Neural-network predictions (not first-principles results).

Crystal; Symmetry; Theory; Magnitude of the valence-band spin splitting [meV]
Zn(H₂VO₂)₂; Pmma, orthorhombic; ML-r2SCAN + spin-orbit coupling; 0.00
Tl₂BiInSe₄; R3̄m, rhombohedral; ML-r2SCAN + spin-orbit coupling; 0.00
AcYOSe₂; P4/nmm, tetragonal; ML-r2SCAN + spin-orbit coupling; 0.00
K4NaF5; R-3m; ML-r2SCAN + spin-orbit coupling; 0.00
Y2(SO4)3; R-3c; ML-r2SCAN + spin-orbit coupling; 0.00
NaVOI₄; C2, monoclinic; ML-r2SCAN + spin-orbit coupling; 21.27
Ag₂Cu₂HfO₄; Cmm2, orthorhombic; ML-r2SCAN + spin-orbit coupling; 4.44
Fr₂CaBe₃H₁₀; I4/mmm, tetragonal; ML-r2SCAN + spin-orbit coupling; 0.00
NbOI₂; C2, monoclinic; ML-r2SCAN + spin-orbit coupling; 13.17
Cs₃InSe₃; P2₁/c, monoclinic; ML-r2SCAN + spin-orbit coupling; 0.00
Li₂MgCO₄; Pc, monoclinic; ML-r2SCAN + spin-orbit coupling; 0.01
Rb4GaSb2P; Aea2; ML-r2SCAN + spin-orbit coupling; 0.32
Y₂NI₂Cl; P2₁/c, monoclinic; ML-r2SCAN + spin-orbit coupling; 0.00
KPaN₂; R3̄m, rhombohedral; ML-r2SCAN + spin-orbit coupling; 0.00
Cs₃AgSn₃S₈; P4/nbm, tetragonal; ML-r2SCAN + spin-orbit coupling; 0.00
SbI3Cl8; P-1; ML-r2SCAN + spin-orbit coupling; 0.00